Machine-learning estimates, not calculations

At the ML-r2SCAN+rVV10 level, I-42m V3S(110) on Fm-3m Ir(111) shows a work of separation per unit area of 4.58 J/m^2.